These calculated values have been blurred a little, so none is exact

* B4 ZnO, S occupying one O site directly beside substitutional S on the O site: approximate HSE06 (remark: the host may rearrange around S_O(+2)) binding energy for S_O(0) + S_O(+2) → S_O–S_O(+2) 0.41 eV
* HfO2 (Pca21), nearest-neighbour pair of the Hf vacancy and the Si-on-Hf substitution: approximate HSE06 (remark: Si_Hf–v_Hf(-4) may not be converged; v_Hf(-4) may not be converged; v_Hf can rearrange into a lower defect) binding energy at E_F = the conduction band's bottom -0.95 eV
* wurtzite GaN (P63mc), substitutional carbon on the nitrogen sublattice next to magnesium at a gallium site: approximate HSE06 (remark: the host may rearrange around C_N(+3)) binding energy (attraction positive) for C_N(+3) + Mg_Ga(-1) → C_N–Mg_Ga(+2) 2.1 eV